Learned estimates of DFT results (not simulated directly):

ML-HSE06 + spin-orbit coupling predicts that AlAs0.625Sb0.375/Cd0.875Mg0.125S0.625Se0.375 on InP(001) (remark: this method failed a lab check) has a conduction band discontinuity ΔEc (positive if higher in the second layer) of -0.9 eV.
ML-r2SCAN+rVV10 gives a (110)-oriented Ag7 Cs1 S4 surface [P4/n] (from the bulk band edges) an E_vac − E_VBM of 4.3 eV.
an ML model of a dielectric-dependent hybrid + spin-orbit coupling predicts that β-Al1.25In0.25Ga0.5O3/β-Al0.75In0.25GaO3 on β-Al0.75Ga1.25O3(010) (remark: this method failed a lab check) has a valence band discontinuity ΔEv (positive if higher in the first layer) of -0.2 eV.
ML-r2SCAN with HSE06 band edges gives F vacancy in CdF2 [P-421m] (remark: further charges may be stable) a (+/0) charge transition level above the VBM of 4.5 eV.
ML-r2SCAN+rVV10 predicts that V(NH)F [P21/c] has an effective mass (holes) of 4 m_e.
ML-r2SCAN+rVV10 with HSE06 band edges predicts that Fm-3m CaF2 (110) on top of I41/amd YPO4 (100) has a valence band discontinuity ΔEv (positive if higher in the film) of -1.7 eV.
ML-r2SCAN meta-GGA gives non-crystalline Si31.8Al2.1Ta1.8O50.1N14.1 (remark: a learned potential made the glass) an estimated electronic band gap taking tail states into account of 3.1 eV.
ML-r2SCAN meta-GGA predicts that Au1 Cu1 Ho1 [P63mc] has a resistivity ρ at 300 K of 25 μΩ-cm.
ML-r2SCAN meta-GGA gives a neutral Si vacancy in Mn2Si13C11N4 [Cmc21] (Si-rich) a formation energy E_f of 4.8 eV.
ML-r2SCAN with HSE06 band edges predicts that ZrIr2 deposited on diamond (111) (remark: this method failed a lab check) has an n-type SBH of 4.1 eV.
ML-r2SCAN meta-GGA predicts that a (20-3)-oriented Mn2 Si4 Tb3 surface [C2/m] has a specific surface energy of 1.4 J m⁻².
ML-r2SCAN+rVV10 with HSE06 band edges gives a chromium-for-tin substitution in Ba1 S3 Sn1 [Pnma] (remark: further charges may be stable) a (+/0) charge transition level above the VBM of 0.4 eV.
ML-r2SCAN meta-GGA gives a neutral scandium vacancy in Sc3 Sn3 Zr1 [C2/m] (Sc-rich conditions) a formation energy E_f of 2.1 eV.
ML-HSE06 + spin-orbit coupling gives the interface of CdSe with Hg0.4375Cd0.5Mg0.0625Se, pseudomorphic on InP(001) (remark: this method failed a lab check) a conduction band discontinuity ΔEc (positive if higher in the second layer) of -0.5 eV.
ML-r2SCAN with HSE06 band edges predicts that TiGa3 deposited on Ge (100) (remark: this method failed a lab check) has an n-type SBH of 0.5 eV.
ML-r2SCAN+rVV10 with HSE06 band edges predicts that Fm-3m Ag(110) on P-1 Tl4Sn3O12(001) (remark: this method failed a lab check) has an n-type SBH of -0.7 eV.